Machine-learning estimates, not calculations

| compound | method | remark | work of separation [J/m^2] |
|---|---|---|---|
| InBO3(10-14) (R-3c) on CaMgC2O6(10-14) (R-3) | ML-estimated r2SCAN+rVV10 | - | 1.63 |
| NbTe2(10-1) (C2/m) on KLaO2(10-14) (R-3m) | ML-estimated r2SCAN+rVV10 | this method failed a lab check: work of separation | 0.42 |
| InPS4(100) (I-4) on La2Si2O7(001) (P21/c) | ML-estimated r2SCAN+rVV10 | - | 1.44 |
| ScGe(111) (Cmcm) on SiTe2(0001) (P-3m1) | ML-estimated r2SCAN+rVV10 | - | 1.08 |